{"compound": "GeON glass (35.1 at.% Ge, 54.5 at.% O and 10.4 at.% N)", "method": "ML-DFT-r2SCAN", "remark": "a learned potential made the glass", "E_form [eV per atom]": -1.82}
{"compound": "LaVO4", "space_group": "Pbcn", "system": "(001) surface, from the bulk band edges", "method": "ML-DFT-HSE06", "ionization energy [eV]": 8.46}
{"compound": "Al0.25Ga0.75As0.875Sb0.125/Al0.75Ga0.25As on GaAs(110)", "method": "ML-HSE06+SOC", "remark": "this method failed a lab check", "Ec(Al0.75Ga0.25As) - Ec(Al0.25Ga0.75As0.875Sb0.125) [eV]": 0.02}
{"compound": "Sc4CS", "space_group": "C2/m", "system": "(31-1) surface", "method": "ML-DFT-r2SCAN", "electron work function [eV]": 3.09}
{"compound": "orthorhombic InGaN2 (010) [wurtzite (10-10)]/tetragonal Si3Ge (112) [diamond structure (110)] interface", "method": "ML-r2SCAN+rVV10 with HSE06 band edges", "Ev(InGaN2) - Ev(Si3Ge) [eV]": -1.35}
{"compound": "CoCd", "space_group": "P4/mmm", "system": "(103) surface", "method": "ML-DFT-r2SCAN", "electron work function [eV]": 4.10}
{"compound": "Ca2InNiTe4Se", "space_group": "I-4m2, No. 119", "method": "ML-r2SCAN+rVV10", "B0 [GPa]": 43.6}
{"compound": "KNO3", "space_group": "Pnma, No. 62", "system": "evaluated at temperature T = 300 K", "method": "ML-DFT-r2SCAN", "κL (isotopically pure) [W/(m·K)]": 0.96}
{"compound": "GdB6 deposited on Ga2AsSb (001)", "method": "ML-DFT-r2SCAN", "areal energy density of the interface [J m-2]": 0.66}
{"compound": "silicon lanthanum titanium oxide glass (La/(Si+La+Ti) = 0.27, Ti/(Si+La+Ti) = 0.06)", "method": "ML-DFT-r2SCAN", "remark": "a learned potential made the glass", "E_form [eV per atom]": -3.16}
{"compound": "Fm-3m Cu(100) on R-3m RbLaSe2(10-14)", "method": "ML-r2SCAN+rVV10", "remark": "this method failed a lab check", "interfacial work of separation [J m-2]": 0.97}
{"compound": "AuSn4", "space_group": "P3_121, No. 152", "system": "neutral gold vacancy, Au-rich chemical potentials", "method": "ML-DFT-r2SCAN", "energy of formation [eV]": 0.99}
{"compound": "La2In2Si", "space_group": "Cmcm, No. 63", "method": "ML-DFT-r2SCAN", "B0 [GPa]": 59}
{"compound": "SrSb2Te4(100) surface", "space_group": "P1, No. 1", "method": "ML-DFT-r2SCAN", "ionization energy [eV]": 5.01}
{"compound": "Be(OH)2(20-1) surface", "space_group": "Cm, No. 8", "method": "ML-DFT-r2SCAN", "surface energy γ [J m-2]": 0.52}
{"compound": "amorphous Ge21Se9Te70", "method": "ML-r2SCAN+rVV10", "remark": "a learned potential made the glass", "mass density ρm [g/cm³]": 5.31}
{"compound": "Fm-3m Al(110) on C2/m Sr2Ru3O10(100)", "method": "ML-r2SCAN+rVV10", "remark": "this method failed a lab check", "interfacial work of separation [J m-2]": 3.74}
{"compound": "Na2Li3Y3F14", "space_group": "P1, No. 1", "method": "ML-DFT-r2SCAN", "hole effective mass mp* [mₑ]": 15.4}
{"compound": "rhombohedral NaBiO3 (0001) covered by tetragonal ZrSiSe (001)", "method": "ML-r2SCAN+rVV10 with HSE06 band edges", "remark": "this method failed a lab check", "Schottky barrier Φn [eV]": 0.18}
{"compound": "F-43m CuI(110) on Cmc21 BaZnF4(010)", "method": "ML-r2SCAN+rVV10 with HSE06 band edges", "Ev(CuI) - Ev(BaZnF4) [eV]": 4.20}
{"compound": "FeRh3O8", "space_group": "Immm", "method": "ML-DFT-r2SCAN", "B0 [GPa]": 237}
{"compound": "MgHfZr2N4", "space_group": "P4/mmm", "method": "ML-DFT-r2SCAN", "rigidity modulus [GPa]": 181}
{"compound": "IrCu5Al6", "space_group": "Cmmm", "method": "ML-DFT-r2SCAN", "ωp [eV]": 5.01}
{"compound": "C10H12BaN2O8S2", "space_group": "P21/c", "method": "ML-r2SCAN+rVV10", "hole effective mass mp* [mₑ]": 9.6}
{"compound": "Ta3Re deposited on a-HfO2", "method": "ML-DFT-r2SCAN", "remark": "a learned potential made the glass; this method failed a lab check", "effective work function of the metal on the dielectric [eV]": 3.76}
{"compound": "La2Mn2N5", "space_group": "I4/mmm", "method": "ML-DFT-r2SCAN", "ωp [eV]": 2.79}
{"compound": "Ag5BiSe4(10-1) surface", "space_group": "C2/m, No. 12", "system": "from the bulk band edges", "method": "ML-DFT-HSE06", "ionization energy [eV]": 5.13}
{"compound": "Ce2Ru3Cu", "space_group": "R-3m, No. 166", "method": "ML-DFT-r2SCAN", "formation energy from the elements [eV per atom]": -0.26}
{"compound": "Hf2MoO4(AsO4)2", "space_group": "Pbcn, No. 60", "method": "ML-DFT-r2SCAN", "remark": "without LO-TO splitting", "highest optical phonon frequency at Γ [1/cm]": 1063}
{"compound": "SrCa4P8(20-1) surface", "space_group": "C2/m, No. 12", "system": "from the bulk band edges", "method": "ML-DFT-r2SCAN", "ionization energy [eV]": 3.66}
{"compound": "UPt2Ga", "space_group": "P6_3/mmc, No. 194", "method": "ML-DFT-r2SCAN", "remark": "without LO-TO splitting", "highest optical phonon frequency at Γ [1/cm]": 188}
{"compound": "VP on ZnTe(001)", "method": "ML-DFT-r2SCAN", "areal energy density of the interface [J m-2]": 1.49}